About these data: all values are estimated by a machine-learned model of the named method and are neither calculated nor measured. Some random noise has been added.

The value we adopt for the surrogate hybrid DFT (HSE06) pair binding energy (positive if bound) for neutral pair from neutral constituents of the $\mathrm{V_{Ce}}$-$\mathrm{Mn_{i}}$ associate in ceria (cerium(IV) oxide) is 5.6 eV.
The surrogate hybrid DFT (HSE06) interstitial-to-cluster binding energy for a single Zn interstitial held at the C4V cluster in diamond-cubic germanium (Fd-3m, No. 227) (remark: all defects neutral) is 4.7 eV.
Property: binding energy (positive if they attract) (between neutral defects); system: Cr on Si's site next to Sr on Si's site in zinc-blende SiGe (F-43m, an ordered alloy); surrogate hybrid DFT (HSE06) value: about 0.6 eV.
Our surrogate r2SCAN+rVV10 estimate of the relaxed interfacial work of separation for Al-terminated Ti₂AlN(0001) coated with Cu₃Au(111), with 10.1 P atoms per square nanometre at the boundary (remark: this method has passed no lab check, and failed one on pairs that react) is about 1.7 J/m^2.
We report the surrogate r2SCAN+rVV10 relaxed adhesion energy (work per area to split the interface, minimized over which surface keeps the impurity) for lithium fluoride (110) covered first with Ti at 2/3 monolayer coverage and then with indium(101) (remark: this method failed a lab check: a work of adhesion's change between two substrates) as 1.0 J/m^2.
The surrogate hybrid DFT (HSE06) functional places the binding energy (positive if they attract) (between neutral defects) for the tantalum-arsenic pair (Taᵢ–As_B) in h-BN at 1.4 eV.
In the case of interstitial Ru next to interstitial Zr in zinc-blende AlAs (F-43m), the pairing energy (neutral defects, energy released on pairing) from surrogate hybrid DFT (HSE06) is about 1.30 eV.
In surrogate hybrid DFT (HSE06), the pairing energy for neutral defects (isolated defects minus complex) associated with a carbon–manganese defect pair (C_Si–Mn_i) in silicon is 0.6 eV.
The short answer is that the surrogate hybrid DFT (HSE06) neutral binding energy (referenced to the two isolated neutral defects, positive if pairing is favoured) for Nb substituting for Te immediately neighbouring the P_Mo substitutional defect in ML molybdenum ditelluride is about 3.0 eV.
Entry for a vacancy decorated with two Be on adjacent substitutional sites in diamond cubic Si (Fd-3m) after capturing the Ru interstitial: surrogate hybrid DFT (HSE06) capture energy (drop in energy on adding one neutral interstitial to the neutral cluster) = about 2.67 eV.
